1. amorphous Hf61Mg39 oxide: ML-r2SCAN+rVV10 (remark: a learned potential made the glass) volumetric mass density 7.67 g cm⁻³
2. glassy 64.8Al2O3-20.4B2O3-14.8GeO2 (mol%): ML-r2SCAN+rVV10 (remark: a learned potential made the glass) volumetric mass density 3.12 g cm⁻³
3. glassy 70.9Ta2O5-29.1WO3 (mol%): ML-r2SCAN+rVV10 (remark: a learned potential made the glass) volumetric mass density 7.02 g cm⁻³
4. melt-quenched amorphous Co76Ti17Cr7: ML-r2SCAN (remark: a learned potential made the glass) volumetric mass density 7.90 g cm⁻³
5. amorphous In49Ga24Al16W11 oxide: ML-r2SCAN+rVV10 (remark: a learned potential made the glass) volumetric mass density 6.08 g cm⁻³
6. glassy Hf8As77Te15: ML-r2SCAN+rVV10 (remark: a learned potential made the glass) volumetric mass density 5.50 g cm⁻³
7. glassy Au17Ga13Se70: ML-r2SCAN+rVV10 (remark: a learned potential made the glass) volumetric mass density 5.76 g cm⁻³
8. glassy 80.2TeO2-19.8Y2O3 (mol%): ML-r2SCAN+rVV10 (remark: a learned potential made the glass) volumetric mass density 5.34 g cm⁻³
9. melt-quenched amorphous Ni73Ti22Al5: ML-r2SCAN (remark: a learned potential made the glass) volumetric mass density 7.70 g cm⁻³
10. amorphous Hf89Zr11 oxynitride with 6% N: ML-r2SCAN+rVV10 (remark: a learned potential made the glass) volumetric mass density 9.18 g cm⁻³
11. glassy 76SnO2-16ZrO2-8GeO2 (mol%): ML-r2SCAN+rVV10 (remark: a learned potential made the glass) volumetric mass density 6.22 g cm⁻³
12. melt-quenched amorphous Mo32Fe58Bi10: ML-r2SCAN (remark: a learned potential made the glass) volumetric mass density 9.13 g cm⁻³